# Surrogate-model predictions

[ML-r2SCAN] amorphous Al38Ta32Si30 oxide (remark: a learned potential made the glass): energy of formation per atom = -2.99 eV per atom
[ML-HSE06 + SOC] junction between GaP and Al0.5Ga0.5As0.25P0.75 on GaAs(110) (remark: this method failed a lab check): conduction band discontinuity ΔEc (positive if higher in the second layer) = 0.01 eV
[ML-r2SCAN] amorphous SiO2/HfO2 with an oxide layer of 75% Eu and 25% Dy (remark: a learned potential made the glass; this method failed a lab check; the HfO2 is largely crystalline): ΔVth = -0.407 V
[ML-r2SCAN] Zr2LiNiSi3 [Cmcm], (021) surface: surface energy γ = 1.67 J/m²
[an ML model of the study of a defect (r2SCAN, against HSE06's band edges)] scandium(III) selenide (Sc2Se3) [Fddd], substitutional Pm impurity at the Sc site (remark: further charges may be stable): defect formation energy E_f (EF at midgap, most favorable chemical potentials) = 0.45 eV
[ML-r2SCAN on a learned potential's paths] BaRh5 [P6/mmm], diffusion of interstitial Rh, path: the easiest: activation energy for migration = 0.78 eV
[ML-r2SCAN+rVV10 with HSE06 band edges] PbO(100)/AlN(11-20) heterojunction: valence band discontinuity ΔEv (positive if higher in the film) = 0.51 eV
[ML-HSE06 + SOC] In0.25Al0.375Ga0.375Sb/In0.1875Al0.8125As0.125Sb0.875 on GaSb(001) (remark: this method failed a lab check): conduction band discontinuity ΔEc (positive if higher in the second layer) = 0.17 eV